Values estimated by a neural network for known or invented materials

ML-r²SCAN predicts that La3Ba on amorphous SiO2 (remark: a learned potential made the glass) has a W_sep (unrelaxed) of 2.89 J/m².